Rough figures, taken from calculations and perturbed at random

monoclinic HfO2 (space group P21/c), substitutional Lu on the Hf site with one S atom in place of a host O atom as its nearest neighbour / approximate HSE06 (remark: a level of Lu_Hf–S_O may be missing) / binding energy (positive if they attract) (Lu_Hf(-1) + S_O(+2) → Lu_Hf–S_O(+1)) 0.65 eV